crystal & symmetry & theory & remark & result \\
\hline
monoclinic Ga2 O5 Ti1(31$\bar{4}$) & Cc, #9 & ML-r2SCAN meta-GGA & - & surface energy 1.3 J/m² \\
P-3m1 Cs2PtC2(10-10) on Pca21 HfO2(100) & - & ML-r2SCAN+rVV10 with HSE06 band edges & - & valence offset (film less substrate) 5.5 eV \\
stack of two Th$_{3}$Se$_{2}$ monolayers & - & ML-r2SCAN+rVV10 & this method failed a lab check & work of separation 0.41 J/m² \\
cubic Ge2 La1 Nb1 Zr2(111) & P$\bar{4}$3m, #215 & ML-r2SCAN meta-GGA & - & surface energy 1.4 J/m² \\